Surrogate-model predictions

Q: What does ML-estimated r2SCAN+rVV10 give for Fm-3m Rh(111) on Fdd2 PtF4(010) (remark: this method failed a lab check: work of separation)?
A: The work of separation is 2.52 J/m².

Q: What does ML-estimated r2SCAN+rVV10 give for tetragonal MgH<sub>2</sub> (101)/TiO<sub>2</sub> (101) (P4<sub>2</sub>/mnm)?
A: The work of separation is 2.19 J/m².

Task: estimate the ML-estimated r2SCAN+rVV10 result for rhombohedral RbSmS<sub>2</sub> (10-14)/B1 KI (110).
Answer: work of separation 0.33 J/m²

Q: What does ML-estimated r2SCAN+rVV10 give for hexagonal Ti (0001)/α-Co<sub>2</sub>Si (101)?
A: The work of separation is 5.47 J/m².